| crystal | functional | remark | E [GPa] |
|---|---|---|---|
| a-Fe-Al-Zr-Co (30 at.% Al, 12 at.% Zr and 10 at.% Co, balance Fe) | ML-r²SCAN | a learned potential made the glass; the modulus is about 15% above a fully relaxed glass's | 128 |
| melt-quenched amorphous Se-Zn-Sb (33 at.% Zn and 15 at.% Sb, balance Se) | ML-r2SCAN+rVV10 | a learned potential made the glass | 31.0 |
| amorphous In90W6Ca4 oxide | ML-r2SCAN+rVV10 | a learned potential made the glass | 102 |
| a-Fe-Co-B-Y (22 at.% Co, 15 at.% B and 8 at.% Y, balance Fe) | ML-r²SCAN | a learned potential made the glass; the modulus is about 15% above a fully relaxed glass's | 135 |
| melt-quenched amorphous silicon yttrium oxide (Y/(Si+Y) = 0.48) | ML-r2SCAN+rVV10 | a learned potential made the glass | 92 |
| melt-quenched amorphous tellurium germanium titanium aluminum oxide (Ge/(Te+Ge+Ti+Al) = 0.31, Ti/(Te+Ge+Ti+Al) = 0.08, Al/(Te+Ge+Ti+Al) = 0.08) | ML-r2SCAN+rVV10 | a learned potential made the glass | 54 |
| melt-quenched amorphous tantalum gallium silicon oxide (Ga/(Ta+Ga+Si) = 0.31, Si/(Ta+Ga+Si) = 0.21) | ML-r2SCAN+rVV10 | a learned potential made the glass | 79 |
| melt-quenched amorphous aluminum silicon phosphorus oxide (Si/(Al+Si+P) = 0.44, P/(Al+Si+P) = 0.12) | ML-r2SCAN+rVV10 | a learned potential made the glass | 80 |